Machine-learning estimates, not calculations

Al replacing a Ga atom paired with a Cu_i interstitial in wurtzite GaN was studied in ML-predicted HSE06 (remark: shallow levels aren't counted), where its energy of the +1/-1 transition above the valence band top equals 3.13 eV.
The La_B-Si_B pair in c-BN was studied in ML-HSE06 (remark: shallow levels aren't counted), where its transition level for +2/+1 relative to the VBM equals 0.37 eV.
Cl on the S site paired with Zn replacing a Mo atom in molybdenite (MoS2) (P63/mmc) was studied in ML-estimated HSE06 (remark: shallow levels aren't counted), where its ε(0/-1) above the valence band maximum equals 0.25 eV.
Within ML-estimated HSE06, an extra, interstitial beryllium atom beside substitutional tellurium on the arsenic sublattice in zinc-blende GaAs (F-43m) (remark: shallow levels aren't counted) is found to have a thermodynamic charge transition level (+3/+1) from the valence band of 0.5 eV.
Within ML-estimated HSE06, La replacing a Hf atom paired with Mn substituting for Zr in HfZrO4 (Pc) (an ordered alloy) (remark: shallow levels aren't counted) is found to have a (+2/+1) level measured from the valence band maximum of 0.64 eV.
The Na_i-Ni_i pair in wurtzite ZnO was studied in surrogate HSE06 (remark: shallow levels aren't counted), where its ε(+3/+2) above the valence band maximum equals 0.46 eV.
Within ML-estimated DFT-HSE06, a pair made of a vanadium interstitial and aluminum replacing gallium in monoclinic gallium oxide (remark: shallow levels aren't counted) is found to have a transition level above valence band (+3/+2) of 1.93 eV.
Interstitial Be next to interstitial H in 4H-SiC (P63mc) was studied in estimated HSE06 (remark: shallow levels aren't counted), where its +1/-1 level relative to the VBM equals 2.85 eV.
Within surrogate HSE06, the nearest-neighbour configuration of an interstitial Ni atom and the Y-on-In substitution in zinc-blende InP (F-43m) (remark: shallow levels aren't counted) is found to have a thermodynamic +2/+1 level above the valence band of 0.29 eV.
Within ML-estimated HSE06, Sc on Hf's site next to W on Hf's site in ferroelectric orthorhombic HfO2 (remark: shallow levels aren't counted) is found to have a +1/0 charge-state transition energy above the VBM of 3.18 eV.
Ni on the Ge sublattice as a nearest neighbour of one Hf atom in place of a host Ge atom in quartz-type GeO2 was studied in ML-HSE06 (remark: shallow levels aren't counted), where its transition level for -1/-2 relative to the VBM equals 3.32 eV.
Substitutional Ge on the Si site in the first coordination shell of S at a site normally held by O in HfSiO4 (I41/amd) was studied in estimated HSE06 (remark: shallow levels aren't counted), where its thermodynamic charge transition level (+4/+2) from the valence band equals 0.99 eV.
Within ML-predicted HSE06, the Sb_Al substitutional defect and the Mo-on-Al substitution on neighbouring sites in alpha-Al2O3 (remark: shallow levels aren't counted) is found to have a thermodynamic charge transition level (0/-1) from the valence band of 6.06 eV.
The first-neighbour pair formed by the La-on-Zr substitution and Lu at a site normally held by Si in zircon (ZrSiO4) was studied in ML-HSE06 (remark: shallow levels aren't counted), where its transition level above valence band (+1/0) equals 0.41 eV.
Within ML-estimated HSE06, the 1NN complex of substitutional Y on the Zr site with C at an interstitial site in monoclinic ZrO2 (remark: shallow levels aren't counted) is found to have a E(-2/-3) − E_VBM of 3.86 eV.
The first-neighbour pair formed by the Be interstitial and As occupying one Al site in wurtzite AlN was studied in surrogate HSE06 (remark: shallow levels aren't counted), where its transition level above valence band (+4/+2) equals 1.64 eV.
A nearest-neighbor pair of a Na interstitial and Sn at a Zn site in crystalline InGaZnO4, with Ga and Zn ordered in rows was studied in ML-predicted HSE06 (remark: shallow levels aren't counted), where its transition level above valence band (+3/+2) equals 2.66 eV.
Within estimated HSE06, an interstitial Fe atom and substitutional N on the Si site on neighbouring sites in Si-I (remark: shallow levels aren't counted) is found to have a E(+1/0) − E_VBM of 0.44 eV.
The Ca_Ce-Na_Ce complex in ceria (CeO2) (Fm-3m) was studied in estimated HSE06 (remark: shallow levels aren't counted), where its transition level above valence band (-3/-5) equals 1.79 eV.
Re on In's site next to Se on O's site in bixbyite In2O3 was studied in ML-HSE06 (remark: shallow levels aren't counted), where its transition level above valence band (+3/+2) equals 1.76 eV.
S occupying one C site and substitutional Ba on the C site side by side in C (Fd-3m) was studied in ML-estimated HSE06 (remark: shallow levels aren't counted), where its transition level above valence band (+2/+1) equals 0.71 eV.
Within surrogate hybrid DFT (HSE06), a defect pair of a N monovacancy and a vanadium interstitial in sinoite (Si2N2O) (remark: shallow levels aren't counted) is found to have a charge-state transition level (0/-) referenced to the VBM of 4.79 eV.
F on Te's site next to Ti on Cd's site in zinc-blende CdTe (F-43m) was studied in surrogate HSE06 (remark: shallow levels aren't counted), where its thermodynamic +3/+1 level above the valence band equals 0.4 eV.
Li on Mg's site next to P on O's site in rock-salt MgO was studied in ML-HSE06 (remark: shallow levels aren't counted), where its +4/+2 charge-state transition energy above the VBM equals 1.02 eV.
The In_La-Li_i complex in A-La2O3 was studied in ML-estimated HSE06 (remark: shallow levels aren't counted), where its thermodynamic +1/-1 level above the valence band equals 4.52 eV.
Within ML-predicted HSE06, Be on Si's site next to C on Si's site in beta-Si3N4 (remark: shallow levels aren't counted) is found to have a 0/-1 ionization level above the VBM of 1.08 eV.
A vacancy of Ti next to interstitial Mn in rutile TiO2 (P42/mnm) was studied in ML-predicted HSE06 (remark: shallow levels aren't counted), where its 0/-1 level relative to the VBM equals 1.71 eV.
Substitutional Cl on the O sublattice beside a B_Sn substitution in litharge-type SnO was studied in surrogate HSE06 (remark: shallow levels aren't counted), where its +1/0 thermodynamic level (from VBM) equals 0.09 eV.